# Estimates from a network trained on simulations (not calculations)

Formula; Space group; System; Theory; Remark; Result
AsSe; P21/c, #14; temperature: 300; ML-r²SCAN+rVV10; -; isotopically pure average lattice thermal conductivity at 300 K (r2SCAN, BTE) 0.9 W/(m·K)
Ga16Sb15Te16Se53 glass (at.%); -; -; ML-DFT-HSE06; a learned potential made the glass; predicted Eg (without band tails) 1.6 eV
interface between NiAl(110) and MgAl2O4(001); -; -; ML-r²SCAN+rVV10 with HSE06 band edges; -; electron Schottky barrier 3.3 eV
Zr3C2P; P63/mmc; (0001) surface; ML-DFT-r2SCAN; -; E_vac − EF 5.2 eV
YZn11Si; Imm2, #44; (101) surface plane; ML-DFT-r2SCAN; -; specific surface energy 1.0 J/m²
Na3CeSc2S6; P21212; -; ML-DFT-r2SCAN; -; valence-band hole effective mass 48 mₑ
TiCoZn6; P4/mmm; -; ML-DFT-r2SCAN; -; enthalpy of formation -0.1 eV/atom
palladium containing dissolved phosphorus at 500 kelvin; -; -; ML-DFT-r2SCAN; -; Gibbs energy of GB segregation -1.3 eV
Ba24Zr3TcO31Cl; P4mm, #99; -; ML-r²SCANh; -; high-frequency dielectric constant 3.7
TaNb2In4Pt2; C222, #21; -; ML-DFT-HSE06; -; predicted electronic band gap 0.0 eV
mullite-type Bi2Al4O9(010)/orthorhombic GeS(001) interface; -; -; ML-r²SCAN+rVV10; this method failed a lab check; work of separation 0.3 J/m²
Mn3B; Fm-3m, #225; Mn–B antisite pair, charge: 0; ML-DFT-r2SCAN; -; energy cost of swapping two nearby atoms 2.4 eV
C87N3Si10 glass (3.354 g/cc); -; -; ML-r²SCAN+rVV10; a learned potential made the glass; formation energy 0.6 eV/atom
PtSn on Si(110); -; -; ML-DFT-r2SCAN; -; specific interfacial energy 0.3 J/m²
CsHgTiNbO6; R3, #146; -; ML-DFT-HSE06; without LO-TO splitting; highest-frequency Γ mode without LO–TO splitting 869 1/cm
P6/mmm NdGa2(10-11) on I4mm BaSrTi2O6(110) [perovskite (100)]; -; -; ML-r²SCAN+rVV10 with HSE06 band edges; "this method failed a lab check; 4f levels left out"; electron Schottky barrier 0.1 eV